Estimated by a model fitted to DFT

surrogate r²SCAN+rVV10 gives I41md TaP(001) on Fm-3m CoSi2(111) a work of separation of 4.7 J/m². surrogate r²SCAN+rVV10 predicts that BaO-terminated BaZrO3(001) covered by W(110) (remark: this method failed a lab check: a work of adhesion's change between two substrates) has a work of separation of 1 J/m². surrogate r²SCAN+rVV10 gives Pnma NiGe(011) on Im-3m Na(100) a work of separation of 1.4 J/m². surrogate r²SCAN+rVV10 predicts that the cubic CaS(100)/tetragonal NdOCl(001) interface has a work of separation of 0.7 J/m². surrogate r²SCAN+rVV10 gives the hexagonal YCu5(0001)/cubic SnTe(111) interface (remark: this method failed a lab check: work of separation) a work of separation of 1.7 J/m². surrogate r²SCAN+rVV10 predicts that Pnma Ir2Si(100) on P6/mmm YSi2(10-10) has a work of separation of 4.9 J/m². surrogate r²SCAN+rVV10 predicts that the rhombohedral Ni3C(01-12)/hexagonal ScB2(10-11) interface has a work of separation of 4.1 J/m². surrogate r²SCAN+rVV10 gives the rhombohedral Sb2Te3(0001)/cubic CdF2(111) interface a work of separation of 0.3 J/m². surrogate r²SCAN+rVV10 gives P63/mmc Os(10-10) on R-3m PtCoO2(0001) a work of separation of 6.2 J/m². surrogate r²SCAN+rVV10 predicts that the tetragonal XeF2(101)/tetragonal TeO2(101) interface has a work of separation of 0.3 J/m². surrogate r²SCAN+rVV10 gives the tetragonal In(101)/cubic ZrRu(100) interface a work of separation of 3.6 J/m². surrogate r²SCAN+rVV10 gives the rhombohedral KTbS2(0001)/trigonal ThCu2P2(10-11) interface a work of separation of 0.5 J/m².